compound; symmetry; theory; figure of merit ρλ along the optimal transport axis [×10⁻¹⁶ Ω m²]
AuCu2Rh9; P4/mmm; ML-r²SCAN; 6.4
In2Pd5Ge; Pbam; ML-r²SCAN; 13